Estimated by a model fitted to DFT

formula & functional & remark & interfacial work of separation [J/m2] \\
\hline
PdCoO2 (01-12) deposited on LaSb (100) & surrogate r²SCAN+rVV10 & - & 1.79 \\
Mo3Si (100) deposited on SiO2 (001) (P41212) & surrogate r²SCAN+rVV10 & this method failed a lab check: work of separation & 2.96 \\
R32 Ni3Se2(10-11) on Pa-3 RuTe2(100) & surrogate r²SCAN+rVV10 & this method failed a lab check: work of separation & 0.7 \\
YMg (100) deposited on Li3As (10-11) & surrogate r²SCAN+rVV10 & this method failed a lab check: work of separation & 1.3 \\
ZrN (100) deposited on Mo3Si (100) & surrogate r²SCAN+rVV10 & - & 2.74 \\
Ta2B (211) deposited on Nb2GaC (0001) & surrogate r²SCAN+rVV10 & - & 5.38 \\
Nb4N5 (100) deposited on Ba2ZnAs2 (010) & surrogate r²SCAN+rVV10 & this method failed a lab check: work of separation & 0.99 \\
Sr(111) on Ta2C(01−12) (anti-CdI2 structure) & surrogate r²SCAN+rVV10 & this method has passed no lab check, and failed one on pairs that react & 2.01 \\
Bi2Te2S (0001) deposited on Ag3AsS4 (010) & surrogate r²SCAN+rVV10 & - & 0.3 \\
Fe (110) deposited on As2Te3 (100) & surrogate r²SCAN+rVV10 & this method failed a lab check: work of separation & 2.35 \\
Li (100) deposited on TiSi2 (001) (Cmcm) & surrogate r²SCAN+rVV10 & - & 1.77 \\
Pm-3m LaMg(110) on Pm-3m VIr3(100) & surrogate r²SCAN+rVV10 & - & 3.89 \\
Ba3SnO (111) deposited on MoP (0001) & surrogate r²SCAN+rVV10 & - & 2.22 \\
CuPd (110) in contact with NiGe (111) & surrogate r²SCAN+rVV10 & this method has passed no lab check, and failed one on pairs that react & 3.33 \\
Ag (111) in contact with LaAlO3 (10−10) & surrogate r²SCAN+rVV10 & this method failed a lab check: a work of adhesion's change between two substrates & 0.72 \\
Sc (0001) in contact with LiGaO2 (100) & surrogate r²SCAN+rVV10 & this method failed a lab check: a work of adhesion's change between two substrates & 2.96 \\
ScF3 (110) deposited on PdSe2 (001) & surrogate r²SCAN+rVV10 & - & 0.2 \\
CuTe (001) deposited on Ti2GaN (0001) & surrogate r²SCAN+rVV10 & - & 2.24 \\
TiW (110) [bcc (110)] deposited on HgI2 (001) & surrogate r²SCAN+rVV10 & this method failed a lab check: work of separation & 1.88 \\
TaSe3 (001) deposited on CoB (110) & surrogate r²SCAN+rVV10 & - & 1.67 \\
Ti2GaC (0001) deposited on Nb2O5 (100) & surrogate r²SCAN+rVV10 & this method failed a lab check: work of separation & 4.42 \\
TlSe (211) deposited on Ba2CaWO6 (001) & surrogate r²SCAN+rVV10 & - & 0.65 \\
P21/c Pd7Se2(001) on P63/mmc MoS2(0001) & surrogate r²SCAN+rVV10 & this method failed a lab check: work of separation & 0.74 \\
Li (110) in contact with corundum-structured Ga2O3 (11−20) & surrogate r²SCAN+rVV10 & this method failed a lab check: a work of adhesion's change between two substrates & 2.48 \\
Pd13Te3 (100) deposited on SiC (110) (F-43m) & surrogate r²SCAN+rVV10 & this method failed a lab check: work of separation & 3.03 \\
Cu (110) deposited on InTaO4 (010) & surrogate r²SCAN+rVV10 & this method failed a lab check: work of separation & 1.44 \\
CoPt (101) deposited on Dy (0001) & surrogate r²SCAN+rVV10 & - & 3.92 \\
Cmcm Zr3AlN(001) on R-3m B13C2(01-12) & surrogate r²SCAN+rVV10 & - & 4.14 \\
CoSi2 (111) deposited on CuInO2 (01-12) & surrogate r²SCAN+rVV10 & this method failed a lab check: work of separation & 1.62 \\
P4/mmm NbIr(110) on P63/mmc WS2(0001) & surrogate r²SCAN+rVV10 & this method failed a lab check: work of separation & 1.6 \\
TaSb2 (10-1) deposited on Mo5Si3 (110) & surrogate r²SCAN+rVV10 & - & 2.17 \\
Fm-3m VH2(111) on P63/mmc Ti(10-11) & surrogate r²SCAN+rVV10 & - & 3.96 \\